ML-r2SCAN gives a (111) slab of Y3GaN (Pm-3m) a work function Φ of 3.8 eV.
ML-r2SCAN predicts that neutral V_O in MgWO4 (I4_1/a) (oxygen-rich environment) has a formation energy E_f of 5.5 eV.
ML-r2SCAN+rVV10 gives NiAl(110) on MoSi2(001) (molybdenum disilicide structure) (remark: this method failed a lab check) an ideal work of separation of 3.1 J/m^2.
ML-HSE06 predicts that YSn2TaN4 (I-42m) has an estimated bandgap energy of 0.9 eV.
ML-r2SCAN predicts that the (110) surface of CaRuGe3 (Pm-3n) has an E_surf of 1.0 J/m^2.
ML-HSE06 gives vanadium incorporated on the Cu sublattice in YCuO2 (P6_3/mmc) (remark: further charges may be stable) a trap level Et − Ev (0/+1) of 2.0 eV.
ML-r2SCAN+D4 gives a (01-12) slab of As8S3 (R-3m) a work function Φ of 4.8 eV.
ML-r2SCAN with HSE06 band edges predicts that Ge_Si in ordered Ge0.75Si0.25 (P-4m2) (optimal growth conditions for forming the defect) (remark: further charges may be stable) has a formation energy ΔEf with the Fermi level at the center of the bandgap of 0.0 eV.